# Estimates from a network trained on simulations for known or invented materials (not calculations)

Crystal & Symmetry & System & Functional & Remark & Result \\
\hline
amorphous Sc0.5Si0.43La0.07O1.565N0.1 & - & - & an ML model of a learned potential & - & density 3.44 g/cm³ \\
TiN (001)/LiGaO2 (010) (β-NaFeO2 structure) & - & - & ML-r2SCAN+rVV10 with HSE06 band edges & - & electron barrier 0.76 eV \\
Nb7CuFe16As8 (niobium copper iron arsenide) & R3m, #160 & (11-20) facet & ML-r²SCAN & - & surface energy 1.89 J/m² \\
amorphous Si70Sn30 oxynitride with 31% N & - & - & ML-r²SCAN & a learned potential made the glass & static dielectric constant 9.0 \\